Machine-learning estimates, not calculations

According to ML-r2SCAN+rVV10, Im-3m Na(111) on P63/mmc Ta3AlC2(0001) has a W_sep of 1.4 J/m^2.